Approximate values from a learned model for real and hypothetical materials.

monoclinic BaB2O4 (space group C2/m), 300 K | ML-r²SCAN | heat-capacity-weighted anharmonic phonon linewidth as a percentage of frequency 5.35
rhombohedral Ga9Sn6Pd8Au (space group R-3m) | ML-r²SCAN | T_vis of a 10 nm film 22.3 %